1. hexagonal Hf₅Cd₃Hg₂N₁₀ (#186): ML-DFT-r2SCAN effective mass of holes 1.04 m_0